Machine-learning estimates, not calculations

hexagonal Hf2S(0001) on orthorhombic Y3Ge5(001) was studied in ML-estimated r2SCAN+rVV10, where its work of separation equals 3.48 J m⁻².
MAX-phase Zr2InN(0001) on trigonal Tm2O2S(0001) was studied in ML-estimated r2SCAN+rVV10 (remark: this method failed a lab check: work of separation), where its work of separation equals 2.75 J m⁻².
tetragonal NbRu(111) on orthorhombic CsCuO(110) was studied in ML-estimated r2SCAN+rVV10 (remark: this method failed a lab check: work of separation), where its work of separation equals 0.64 J m⁻².
ilmenite-type CaSnO3(10-14) on orthorhombic LaFeO3(100) was studied in ML-estimated r2SCAN+rVV10, where its work of separation equals 1.73 J m⁻².
orthorhombic LaAsTe(001) on tetragonal AgLaOS(001) was studied in ML-estimated r2SCAN+rVV10, where its work of separation equals 1.57 J m⁻².
monoclinic Ir4Si5(001) on orthorhombic Pt2Ge3(100) was studied in ML-estimated r2SCAN+rVV10, where its work of separation equals 3.51 J m⁻².
D03 LaMg3(110) on α-W(110) was studied in ML-estimated r2SCAN+rVV10, where its work of separation equals 3.03 J m⁻².
tetragonal V3B2(100) on triclinic Nb2Se9(010) was studied in ML-estimated r2SCAN+rVV10 (remark: this method failed a lab check: work of separation), where its work of separation equals 3.38 J m⁻².
monoclinic Ga2Se3(010) on rhombohedral BiAlO3(11-20) was studied in ML-estimated r2SCAN+rVV10, where its work of separation equals 1.22 J m⁻².
hexagonal Sr(0001) on B32 LiGa(111) was studied in ML-estimated r2SCAN+rVV10, where its work of separation equals 1.15 J m⁻².
cubic LaRu2(110) on hexagonal MoS2(0001) was studied in ML-estimated r2SCAN+rVV10 (remark: this method failed a lab check: work of separation), where its work of separation equals 1.64 J m⁻².
Within ML-estimated r2SCAN+rVV10, CeO2(110) (fluorite structure) with a Cu(111) overlayer (remark: this method failed a lab check: a work of adhesion's change between two substrates) is found to have a work of separation of 1.24 J m⁻².